Estimated by a model fitted to DFT

{"formula": "orthorhombic CaSnO₃(010)/tetragonal CuAlS₂(101) interface", "xc": "ML-predicted r²SCAN+rVV10", "work per unit area to separate the interface into two free surfaces [J/m2]": 0.96}
{"formula": "tetragonal ZrH₂(101)/cubic Mo₃Si(100) interface", "xc": "ML-predicted r²SCAN+rVV10", "work per unit area to separate the interface into two free surfaces [J/m2]": 2.82}
{"formula": "cubic ScSe(100)/cubic Nb(100) interface", "xc": "ML-predicted r²SCAN+rVV10", "work per unit area to separate the interface into two free surfaces [J/m2]": 1.96}
{"formula": "hexagonal Os(0001)/hexagonal SrAs(10-10) interface", "xc": "ML-predicted r²SCAN+rVV10", "remark": "this method failed a lab check: work of separation", "work per unit area to separate the interface into two free surfaces [J/m2]": 2.41}
{"formula": "hexagonal Sc₅Si₃(0001)/hexagonal ZnS(0001)A interface", "xc": "ML-predicted r²SCAN+rVV10", "remark": "this method failed a lab check: work of separation", "work per unit area to separate the interface into two free surfaces [J/m2]": 2.35}
{"formula": "tetragonal Ba₂SnO₄(001)/cubic CdTe(100) interface", "xc": "ML-predicted r²SCAN+rVV10", "work per unit area to separate the interface into two free surfaces [J/m2]": 0.48}
{"formula": "hexagonal YB₂(10-10)/tetragonal Ta₂Ni(110) interface", "xc": "ML-predicted r²SCAN+rVV10", "work per unit area to separate the interface into two free surfaces [J/m2]": 5.95}
{"formula": "cubic Mo₃Si(110)/tetragonal Mo₅Si₃(110) interface", "xc": "ML-predicted r²SCAN+rVV10", "work per unit area to separate the interface into two free surfaces [J/m2]": 5.18}
{"formula": "orthorhombic BaAg₂(112)/cubic YH₂(111) interface", "xc": "ML-predicted r²SCAN+rVV10", "work per unit area to separate the interface into two free surfaces [J/m2]": 1.02}
{"formula": "orthorhombic Ag₂BaSnSe₄(001)/tetragonal Na₂HgO₂(110) interface", "xc": "ML-predicted r²SCAN+rVV10", "work per unit area to separate the interface into two free surfaces [J/m2]": 0.3}
{"formula": "P6/mmm FeSn(0001) on Pnma SnS(100)", "xc": "ML-predicted r²SCAN+rVV10", "remark": "this method failed a lab check: work of separation", "work per unit area to separate the interface into two free surfaces [J/m2]": 0.87}
{"formula": "orthorhombic SrZrO₃(101)/cubic Cu₃TaSe₄(100) interface", "xc": "ML-predicted r²SCAN+rVV10", "work per unit area to separate the interface into two free surfaces [J/m2]": 1.07}
{"formula": "cubic CoSi₂(111)/trigonal Sm₂O₂S(01-11) interface", "xc": "ML-predicted r²SCAN+rVV10", "remark": "this method failed a lab check: work of separation", "work per unit area to separate the interface into two free surfaces [J/m2]": 1.21}
{"formula": "cubic Ir(100)/orthorhombic Ru₅Si₃(010) interface", "xc": "ML-predicted r²SCAN+rVV10", "work per unit area to separate the interface into two free surfaces [J/m2]": 5.43}
{"formula": "orthorhombic Y₃TaO₇(100)/cubic Ca₂Ta₂O₇(110) interface", "xc": "ML-predicted r²SCAN+rVV10", "work per unit area to separate the interface into two free surfaces [J/m2]": 1.32}
{"formula": "Fm-3m Au(111) on C2/c CaGa4O7(110)", "xc": "ML-predicted r²SCAN+rVV10", "remark": "this method failed a lab check: work of separation", "work per unit area to separate the interface into two free surfaces [J/m2]": 1.06}